Surrogate-model predictions

We ran ML-predicted r2SCAN+rVV10 on rhombohedral NdAlO₃(011̄2) grown on pyroxene-type BiGaO₃(001) and found that its interfacial work of separation is 2.1 J/m2. When hexagonal ZrNi₃(101̄0) grown on cubic HfC(100) is calculated with ML-predicted r2SCAN+rVV10, the interfacial work of separation is 3 J/m2. We ran ML-predicted r2SCAN+rVV10 on Fm-3m NiSi2(110) on F-43m CdTe(110) (remark: this method failed a lab check: work of separation) and found that its interfacial work of separation is 0.6 J/m2. We ran ML-predicted r2SCAN+rVV10 on P63/mmc V2GaC(10-10) on P3m1 CuScS2(11-20) (remark: this method failed a lab check: work of separation) and found that its interfacial work of separation is 1 J/m2. We ran ML-predicted r2SCAN+rVV10 on orthorhombic BaPd(010) grown on tetragonal LuPO₄(110) (remark: this method failed a lab check: work of separation) and found that its interfacial work of separation is 0.7 J/m2. We ran ML-predicted r2SCAN+rVV10 on Fd-3m HfMo2(111) on Fm-3m Ca(111) and found that its interfacial work of separation is 2.5 J/m2. We ran ML-predicted r2SCAN+rVV10 on hexagonal V₂AlC(0001) grown on orthorhombic AlInN₂(010) [wurtzite (10-10)] (remark: this method failed a lab check: work of separation) and found that its interfacial work of separation is 3.3 J/m2. When orthorhombic HfSi(210) grown on cubic PmPo(100) is calculated with ML-predicted r2SCAN+rVV10, the interfacial work of separation is 1.4 J/m2. We ran ML-predicted r2SCAN+rVV10 on hexagonal YGa₂(101̄1) grown on trigonal ZrTe₂(0001) and found that its interfacial work of separation is 0.7 J/m2. When B2 PrMg(110) grown on hexagonal La(0001) is calculated with ML-predicted r2SCAN+rVV10, the interfacial work of separation is 1.7 J/m2. When cubic ScPt₃(110) grown on orthorhombic CaNb₂O₄(100) is calculated with ML-predicted r2SCAN+rVV10 (remark: this method failed a lab check: work of separation), the interfacial work of separation is 2.2 J/m2. When R-3m Sr2NBr(10-14) on P63/mmc BaAgP(0001) is calculated with ML-predicted r2SCAN+rVV10, the interfacial work of separation is 0.5 J/m2. When monoclinic Pt₆Si₅(001) grown on orthorhombic Co₂Si(001) is calculated with ML-predicted r2SCAN+rVV10, the interfacial work of separation is 3.8 J/m2. We ran ML-predicted r2SCAN+rVV10 on I4/m Zr5Te4(110) on Fm-3m ScAs(100) and found that its interfacial work of separation is 1 J/m2. When antifluorite Rh₂P(110) grown on tetragonal Nb₄O₅(100) is calculated with ML-predicted r2SCAN+rVV10, the interfacial work of separation is 3.4 J/m2. When NaCl-type ErAs(100) grown on orthorhombic CrB(111) is calculated with ML-predicted r2SCAN+rVV10, the interfacial work of separation is 2.2 J/m2. When orthorhombic Cu₂SnTe₃(010) grown on orthorhombic CoGe₂(110) is calculated with ML-predicted r2SCAN+rVV10, the interfacial work of separation is 1.6 J/m2. When P-3m1 ZrTe2(0001) on Pnma SnS(100) is calculated with ML-predicted r2SCAN+rVV10 (remark: this method failed a lab check: work of separation), the interfacial work of separation is 0.3 J/m2. We ran ML-predicted r2SCAN+rVV10 on α-Li₃N(101̄0) grown on cubic Mg₂Ge(110) and found that its interfacial work of separation is 0.9 J/m2. When tetragonal TaP(103) grown on antifluorite Ir₂P(100) is calculated with ML-predicted r2SCAN+rVV10, the interfacial work of separation is 4.5 J/m2. When P4/mmm TiAl(001) on Pm-3m Ni3Si(100) is calculated with ML-predicted r2SCAN+rVV10, the interfacial work of separation is 5.6 J/m2. We ran ML-predicted r2SCAN+rVV10 on hexagonal NbN(101̄2) grown on cubic NaBr(100) (remark: this method failed a lab check: work of separation) and found that its interfacial work of separation is 1 J/m2. We ran ML-predicted r2SCAN+rVV10 on tetragonal Nb₃Si₂(100) grown on α-Th(110) and found that its interfacial work of separation is 3.2 J/m2. When L12 NbRh₃(111) grown on rhombohedral MgB₉N(0001) is calculated with ML-predicted r2SCAN+rVV10 (remark: this method failed a lab check: work of separation), the interfacial work of separation is 5.3 J/m2. We ran ML-predicted r2SCAN+rVV10 on L12 ThRh₃(100) grown on B2 HoMg(100) and found that its interfacial work of separation is 4.2 J/m2. We ran ML-predicted r2SCAN+rVV10 on 1T-PtTe₂(0001) grown on hexagonal Co(101̄0) and found that its interfacial work of separation is 1.7 J/m2. We ran ML-predicted r2SCAN+rVV10 on bcc Cs(100) grown on hexagonal NiSb(101̄1) and found that its interfacial work of separation is 1 J/m2. We ran ML-predicted r2SCAN+rVV10 on Pbcn V2C(110) on P-3m1 ThCu2P2(10-11) (remark: this method failed a lab check: work of separation) and found that its interfacial work of separation is 3.2 J/m2. When rhombohedral Ni₃Se₂(101̄1) grown on TiO₂(100) [P4₂/mnm] is calculated with ML-predicted r2SCAN+rVV10 (remark: this method failed a lab check: work of separation), the interfacial work of separation is 0.5 J/m2. We ran ML-predicted r2SCAN+rVV10 on P42/mnm RuO2(101) on P63mc CdBr2(0001) [4H polytype] (remark: this method failed a lab check: work of separation) and found that its interfacial work of separation is 0.3 J/m2. When rhombohedral RbErO₂(101̄4) grown on tetragonal CuGaSe₂(101) is calculated with ML-predicted r2SCAN+rVV10, the interfacial work of separation is 0.7 J/m2. When orthorhombic V₂B₃(010) grown on bcc Cr(100) is calculated with ML-predicted r2SCAN+rVV10, the interfacial work of separation is 6.6 J/m2.